Estimates, from a fitted model

# ML-estimated band gap [electron volts]; ML-estimated volume modulus [GPa]; ML-estimated hardness H [GPa]
MnNd2Ge2S6O: 2.34, 65, 3.42
Ce2Eu2CoS6O: 1.19, 82, 3.63
cubic EuFe4P11.4N0.6 (Im-3, cubic): 0.13, 149, 10.8
Te0.15S0.85: 2.19, 11.8, 0.86
RbTeAg2Se6: 1.56, 22.1, 1.26
HfSnTe3: 0.27, 28.3, 1.24
hexagonal Ga0.9In0.1S (P63/mmc, hexagonal): 2.45, 33.5, 2.10
Al0.4Ga0.6As: 1.94, 76, 6.2
Ga2ZrNa2S6: 2.67, 30.3, 2.43
VBAs2Cl14: 2.60, 8.7, 0.90
LaSnBr6.7Cl0.3: 2.79, 16.8, 0.85
EuKCO3F: 3.19, 46.9, 3.42
Sb2Se2.2S0.8: 1.25, 28.9, 0.77
Cu4OF6: 3.24, 73, 3.07
Li2Ir0.98Ru0.02O3: 0.33, 109, 7.2
TmB(SbO4)2: 3.56, 138, 8.0
SnGa2Tl2Se6: 1.83, 24.0, 1.37
SrCs2GeS4: 3.65, 23.0, 1.49
ReTeSe: 0.80, 76, 3.99
La1.26Bi0.74S3: 1.31, 61, 2.12
SrSe3.94GeAg2S0.06: 1.41, 40.7, 1.51
Cu3TiNa2F12: 3.88, 47.6, 2.69
Fe2Mn3O8: 1.36, 157, 9.0
H8Os3PtN2Cl18: 1.48, 12.5, 1.16